Crystal & Symmetry & Functional & Estimated VBM–CBM gap [eV] \\
\hline
Tl2S & P-3m1 & ML-hybrid DFT (HSE06) & 0.37 \\
Co4Ni3Bi6Pd3 & Fmm2 & ML-hybrid DFT (HSE06) & 0.00 \\
AuVN$_{3}$ (gold vanadium nitride) & R3m & ML-DD-RSH-CAM with spin-orbit coupling & 0.70 \\
P10H10F4V3NbO & Cc & ML-hybrid DFT (HSE06) & 1.63 \\